Q: What does ML-DFT-HSE06 give for Sc3Na2Ba2Cs3Br18 (No. 15)?
A: The high-frequency dielectric constant is 3.1.

Task: estimate the ML-DFT-r2SCAN result for the NiSi64 (211) surface (No. 215).
Answer: DFT-r2SCAN adsorption energy of atomic hydrogen -0.9 eV

Task: estimate the ML-DFT-HSE06 result for the CoSr2Si2O7 (001) surface (No. 113) (from the bulk band edges).
Answer: ionization potential (IP) 3.1 eV

Q: What does ML-r2SCAN+rVV10 give for amorphous N47Si53 at 3.029 g/cm³ (remark: a learned potential made the glass)?
A: The E-modulus is 243 GPa.

Q: What does ML-DFT-r2SCAN give for Nb2Mo2As2WO17 (No. 8)?
A: The high-frequency dielectric constant is 4.4.

Task: estimate the ML-HSE06+SOC result for Ge0.875Sn0.125/Al0.9375Ga0.0625As0.8125Sb0.1875 on Ge(110) (remark: this method failed a lab check).
Answer: barrier height for electrons going from the first layer to the second layer 0.1 eV

Task: estimate the ML model of the study of adsorption in HSE06+D4 (starting from r2SCAN's structures) result for the Ag2V6La6Mg4C9 (130) surface (No. 12).
Answer: HSE06-D4 E_ad of O -3.0 eV

Q: What does ML-DD-r2SCANH with spin-orbit coupling give for ThCaGe3O9 (No. 148)?
A: The predicted energy band gap is 6.9 eV.

Q: What does ML-DFT-r2SCAN give for the (301) surface of TaRu8 (I4/mmm)?
A: The surface energy σ is 2.5 J m⁻².

Q: What does ML-DFT-r2SCAN give for SnAu2BaS4 (No. 20)?
A: The static ε_r is 12.

Q: What does ML-r2SCAN+rVV10 give for a-Ta-Si-Y-O (cation ratio Ta:Si:Y = 47:35:18) (remark: a learned potential made the glass)?
A: The ρ is 5.5 g/cm^3.

Task: estimate the ML-r2SCAN+rVV10 result for the Pt3Sn (111)/VN (001) (rock salt type) interface (remark: this method failed a lab check).
Answer: work of separation (WoS) 1.8 J m⁻²